Estimates, from a fitted model

For each compound: ML-estimated atomic volume [Å³]; ML-estimated heat of formation [eV/atom]
ULa8O17 (Cc) = 16.0, -3.7
Cs3UC5Se5P5O2 = 28, -0.52
TmUNi6Ge5 = 14.8, -0.53
K2CaU2B4O14 = 13.8, -2.9
ThTeWS7 = 25, -0.9
K2UAs2O9 = 16.7, -2.2
K3NpF7 = 17.3, -3.5
Na4UC8Cl6O10 = 19.0, -1.5